Surrogate-model predictions

ML-HSE06 gives the Sr_La-Ni_i pair in hexagonal La2O3 in P-3m1 (remark: shallow levels aren't counted) a position of the +2/+1 level above the VBM of 1.08 eV.